Values estimated by a neural network for real and hypothetical materials (not simulated directly).

1L SnO/TaC(100) was studied in ML-r2SCAN+rVV10 with HSE06 band edges (remark: this method failed a lab check), where its Schottky barrier to the conduction band equals 1.30 eV.
The Hf_Mg defect in MgHfAsP [I212121] was studied in an ML model of the study of a defect (r2SCAN, against HSE06's band edges, with one trapped carrier's self-interaction removed) (remark: further charges may be stable), where its E_f(defect) at E_F = (E_V + E_C)/2 for the most favorable chemical potentials equals 0.21 eV.
Within ML-r2SCAN meta-GGA, Ir12AuSn3 [P4/mmm] is found to have a predicted bandgap of 0.00 eV.
Within ML-HSE06 hybrid DFT, Li2TlInCl6 [P1] is found to have a predicted bandgap of 4.46 eV.
Within ML-r2SCAN+rVV10 with HSE06 band edges, Cr3C2(100) [Pnma]/Ba2OTe(001) [P4/nmm] (remark: this method failed a lab check) is found to have a Schottky barrier to the conduction band of 0.16 eV.
RbUCl6 [R-3m] was studied in ML-r2SCAN+U+rVV10, where its K_0 equals 15.2 GPa.
The neutral V_Pt defect in Pt6Mg5 [P21/m] (platinum-rich environment) was studied in ML-r2SCAN meta-GGA, where its formation energy equals 0.96 eV.
ZrCoSc [Imma] was studied in ML-r2SCAN meta-GGA, where its predicted bandgap equals 0.00 eV.
A dilute solid solution of ruthenium in Pt was studied in ML-r2SCAN meta-GGA, where its enthalpy of solution from the pure element equals -0.08 eV.
LaAl0.5Sc0.5O3/Ba0.5Pb0.5Zr0.5Ge0.5O3 on K0.5Ag0.5TaO3(001) was studied in an ML model of a dielectric-dependent hybrid+SOC (remark: this method failed a lab check), where its CBO (Ba0.5Pb0.5Zr0.5Ge0.5O3 relative to LaAl0.5Sc0.5O3) equals -1.42 eV.
a Cu2GeS3(010) [Cc]/Cs2PtCl6(100) [Fm-3m] heterostructure was studied in ML-r2SCAN+rVV10 with HSE06 band edges, where its VBO (Cu2GeS3 relative to Cs2PtCl6) equals 1.41 eV.
Within ML-r2SCAN meta-GGA, Ag with Sn in solid solution (650 K) is found to have a GB segregation free energy of -0.14 eV.
Within ML-r2SCAN+rVV10, the SrZnO2(100) [Pnma]/CuInSe2(110) [I-42d] interface (remark: this method failed a lab check) is found to have a work of separation of 0.92 J/m^2.
Within ML-r2SCAN meta-GGA, ScInAl2O6 [P2/m] (evaluated at temperature T = 300 K) is found to have a lattice thermal conductivity κ_l in the absence of isotopic disorder of 13.3 W/mK.
Within ML-r2SCAN meta-GGA, BaBi3O4SeI [Pm] is found to have a predicted bandgap of 1.58 eV.
Within ML-r2SCAN meta-GGA, LaCu2Ga3 [P6/mmm] is found to have an intrinsic resistivity at 300 K of 18.6 μΩ·cm.
Within ML-DD-RSH-CAM with spin-orbit coupling, Li2InTlTe4 [I-4] is found to have a predicted bandgap of 1.68 eV.
a Li3NbO4(100) [I-43m]/AlN(11-20) [P63mc] heterostructure was studied in ML-r2SCAN+rVV10 with HSE06 band edges, where its VBO (Li3NbO4 relative to AlN) equals -1.75 eV.
A (10-10) slab of SrCd2N2 [P63/mmc] was studied in ML-r2SCAN meta-GGA, where its E_ad of F using r²SCAN equals -1.02 eV.
Within ML-r2SCAN+rVV10 with HSE06 band edges, 1L Bi2Se3/Co(0001) (remark: this method failed a lab check) is found to have a Schottky barrier to the conduction band of -0.80 eV.
CsKTl2Br4 [C2] was studied in ML-r2SCAN+rVV10, where its electron effective mass m* equals 0.66 mₑ.
Within ML-r2SCAN+rVV10, a (100) slab of OsO3 [Pnnm] is found to have a workfunction of 6.84 eV.
Ti3Tl2InS18Br4Cl2 [R3] (temperature: 300) was studied in ML-r2SCAN+rVV10, where its direction-averaged phonon thermal conductivity of the isotopically pure crystal at room temperature from the Boltzmann transport equation with r2SCAN equals 0.47 W/mK.
Within ML-r2SCAN+rVV10, a (100) slab of Ca2AlO4 [P-1] (from the bulk band edges) is found to have an ionization potential (IP) of 5.05 eV.